According to ML-r2SCAN+rVV10, a hexagonal Mn₅Ge₃(0001)/tetragonal AgLaOS(001) junction, fit 2 (remark: this method failed a lab check) has a work of separation of 2.03 J/m².
According to ML-DFT (r2SCAN), CaFe4Al6Si2 in P-4m2 has a formation energy of -0.25 eV per atom.
According to ML-r2SCAN+rVV10, Ba2 O5 Te1 in Cm has an electron effective mass of 0.62 electron masses.
According to ML-r2SCAN+rVV10, an orthorhombic RuB₂(001)/fcc Cu(100) junction, fit 4 (remark: this method failed a lab check) has a work of separation of 3.27 J/m².
At the ML-PBEsol+U level, F8 Hg2 Pu1 in I4̄ (remark: without LO-TO splitting) shows a highest zone-center phonon of 490 cm⁻¹.
According to ML-r2SCAN+rVV10, Ni1 P1 Se4 in C2/m has a plasma frequency of 2.58 eV.
At the ML-DFT (r2SCAN) level, Sr2ThB2O7 in P-421m shows a static dielectric constant of 12.8.
According to ML-r2SCAN+rVV10, a neutral vacant K site (VK) in B1 Cu1 K1 S1 Se1 in P6₃/mmc (K-rich conditions) has a formation energy of 2.56 eV.
At the ML-r2SCAN+rVV10 level, AuIr2Te4 in Fd-3m shows a plasma frequency of 2.52 eV.
At the ML-DFT (r2SCAN) level, the interface between LaH₂ and Ge(111) shows an interface energy of -0.29 J/m².
According to an ML model of a dielectric-dependent hybrid + spin-orbit coupling, the KNbO₃/Sr₀.₅Ca₀.₅Zr₀.₇₅Ti₀.₂₅O₃ heterojunction, pseudomorphic on BaSn₀.₅Ti₀.₅O₃(001) (remark: this method failed a lab check) has an electron barrier from the first layer into the second of 1.51 eV.
According to ML-DFT (r2SCAN), In10 Li1 P7 Te5 in R3m has a predicted band gap of 0.62 eV.